Machine-learning estimates for possibly hypothetical materials.

Task: estimate the ML-r²SCAN+rVV10 result for Ge₁₅H₁₆O₂S₂ (No. 2).
Answer: average electron effective mass 1.20 m0

Task: estimate the ML-r²SCAN+rVV10 result for tetragonal Ta₂B(001)/orthorhombic Y₄C₅(100) (remark: this method failed a lab check).
Answer: interfacial work of separation 2.76 J/m^2

Q: What does ML-r²SCAN give for CoSn2Ir3Pd2W6C6 (Cm)?
A: The compression modulus is 240 GPa.

Q: What does ML-r²SCAN give for SrZnOS (strontium zinc oxysulfide) (No. 63) (remark: without LO-TO splitting)?
A: The highest optical phonon frequency at Γ is 648 cm-1.

Task: estimate the ML-r²SCAN+rVV10 result for the S-terminated 211 MAX-structured Ti₂SC(0001)–Pb(001) interface (remark: this method failed a lab check).
Answer: interfacial work of separation 0.99 J/m^2

Q: What does ML-r²SCAN+rVV10 give for La₄Gd₃Te₉P₃ (No. 115)?
A: The bare plasma frequency ω_pl is 4.21 eV.

Q: What does ML-r²SCAN+rVV10 give for the wurtzite-structured BeO(10−10)–Cr(110) interface (remark: this method failed a lab check)?
A: The interfacial work of separation is 1.05 J/m^2.

Q: What does ML-r²SCAN give for Sn-doped Al at 500 K?
A: The ΔG_seg (bulk → GB) is -0.67 eV.

Q: What does ML-r²SCAN give for Li-doped Rh at 700 K?
A: The ΔG_seg (bulk → GB) is -0.27 eV.

Q: What does ML-HSE06 with spin–orbit coupling give for the junction between Al₀.₅Ga₀.₅As and Al₀.₆₂₅Ga₀.₃₇₅As₀.₇₅P₀.₂₅, coherently strained to (001)-oriented GaAs₀.₁₈₇₅P₀.₈₁₂₅ (remark: this method failed a lab check)?
A: The VBO (Al₀.₅Ga₀.₅As relative to Al₀.₆₂₅Ga₀.₃₇₅As₀.₇₅P₀.₂₅) is 0.23 eV.

Task: estimate the ML-r²SCAN with HSE06's shift result for a-TiO₂–SiO₂–Al₂O₃–HfO₂ (38.9 mol% TiO₂, 34.3 mol% SiO₂, 14.3 mol% Al₂O₃, 12.6 mol% HfO₂) (remark: a learned potential made the glass; this method failed a lab check).
Answer: predicted optical band gap (Tauc) 4.42 eV

Task: estimate the ML-r²SCAN result for the (130) face of Fe₂Be (No. 63).
Answer: vacuum work function 4.47 eV

Q: What does ML-HSE06 with spin–orbit coupling give for the junction between In₀.₇₅Ga₀.₂₅As₀.₈₁₂₅Sb₀.₁₈₇₅ and In₀.₈₁₂₅Al₀.₁₈₇₅As, coherently strained to (001)-oriented InAs (remark: this method failed a lab check)?
A: The CBO (In₀.₈₁₂₅Al₀.₁₈₇₅As relative to In₀.₇₅Ga₀.₂₅As₀.₈₁₂₅Sb₀.₁₈₇₅) is 0.18 eV.

Task: estimate the ML-r²SCAN with HSE06 band edges result for the Nb₃Pb/AlGaSb₂(001) interface (remark: this method failed a lab check).
Answer: n-type SBH 0.52 eV

Q: What does ML-r²SCAN+rVV10 give for a-B₀.₅₂Si₀.₃Hf₀.₁₈O₀.₇N₀.₇ (remark: a learned potential made the glass)?
A: The per-atom formation energy is -1.93 eV atom⁻¹.

Task: estimate the ML-r²SCAN+rVV10 with HSE06 band edges result for the B-type pentoxide-structured Ta₂O₅(100)–Na(110) interface.
Answer: n-type SBH 0.26 eV

Q: What does ML-r²SCAN give for MgPt₅As₂ (No. 71)?
A: The bare plasma frequency ω_pl is 3.66 eV.

Q: What does ML-r²SCAN give for a neutral vacant sulfur site (VS) in Zr₅Te₄S₆ (No. 143) (S-rich limit)?
A: The energy of formation is 3.52 eV.

Task: estimate the ML-r²SCAN result for a dilute Sn solute in Zn (Fm-3m).
Answer: heat of solution ΔH_sol from the pure element 0.84 eV

Q: What does ML-r²SCAN give for Ba₄PbO₆ (No. 167)?
A: The valence-band hole effective mass is 2.75 m0.

Task: estimate the ML-r²SCAN+U result for NaHg₂O₂I (No. 180).
Answer: average linear thermal expansion coefficient at room temperature 19.4 ×10⁻⁶ K⁻¹

Task: estimate the ML-r²SCAN+rVV10 result for amorphous Ti29As29Se42 (remark: a learned potential made the glass).
Answer: ρ 4.59 g/cc

Q: What does ML-r²SCAN+U+rVV10 give for Zn₂GeI₆ (No. 162)?
A: The average electron effective mass is 0.55 m0.

Task: estimate the ML-r²SCAN result for the PdCu₃/GaN(0001) interface.
Answer: γ_int 1.45 J/m^2